Properties predicted by machine learning (not simulated directly).

| crystal | space group | case | method | remark | result |
|---|---|---|---|---|---|
| Li$_2$InGaO$_4$ | I$\bar{4}$ | (123) facet | ML-r²SCAN | - | surface energy 1.33 J/m2 |
| InAs0.5625P0.4375/InSb on InAs(001) | - | - | ML-HSE06 with spin–orbit coupling | this method failed a lab check | electron barrier from the first layer into the second 0.55 eV |
| MnRh$_3$ | Pm$\bar{3}$m | (100) facet | ML-r²SCAN | - | work function 4.62 eV |
| Zn$_3$(BO$_3$)(PO$_4$) | Cm | - | ML-r²SCAN | - | static dielectric constant 9.5 |